Estimates, from a fitted model

compound | ML-estimated electron effective mass [m₀]
NaNbAg₄O₅, 0.80
strontium arsenide, 0.245
Be0.9F0.1C0.93, 0.63
NiYb₂Se₄, 1.56
Ca₃GaBN₄, 0.457
Pnma As₁.₂₆Sb₀.₇₄Se₃, 0.369
Cd1.45In1.1Sn0.405Ti0.045O4, 0.206
Zn0.94Cd0.06O, 0.239
Cd₁.₁₅In₁.₆₆B₀.₀₄Sn₀.₁₅O₄, 0.223